Machine-learning estimates, not calculations

Compound, Functional, Remark, Result
orthorhombic Y₃Ge₄(001)/rhombohedral BiFeO₃(112̄0) interface, ML-estimated r²SCAN+rVV10, this method failed a lab check: work of separation, separation work 2.48 J m⁻²
tetragonal NbP(103)/hexagonal TaSi₂(101̄0) interface, ML-estimated r²SCAN+rVV10, -, separation work 2.76 J m⁻²
tetragonal La₂BiO₂(101)/hexagonal NdGa₂(0001) interface, ML-estimated r²SCAN+rVV10, -, separation work 1.93 J m⁻²
P63/mmc Be(0001) on Fd-3m MgCu2(111), ML-estimated r²SCAN+rVV10, -, separation work 3.28 J m⁻²
rhombohedral Bi(011̄2)/trigonal GeO₂(101̄1) interface, ML-estimated r²SCAN+rVV10, this method failed a lab check: work of separation, separation work 0.89 J m⁻²
rhombohedral KLaO₂(101̄4)/rhombohedral KSmS₂(101̄4) interface, ML-estimated r²SCAN+rVV10, -, separation work 0.58 J m⁻²
cubic InSb(110)/orthorhombic RbO(013) interface, ML-estimated r²SCAN+rVV10, -, separation work 0.24 J m⁻²
Li(110)/YF₃(111) (β-YF3 structure) stack, ML-estimated r²SCAN+rVV10, this method failed a lab check: a work of adhesion's change between two substrates, ideal work of separation (W_sep) 1.04 J m⁻²